# Estimates from a network trained on simulations for materials that may not exist

Calculations on Sr migration by the vacancy mechanism in Sr4Te3Se (space group P-43m) (charge: 2, path: the easiest) with ML-r2SCAN+rVV10 on a learned potential's paths yield a migration barrier of 0.6 eV.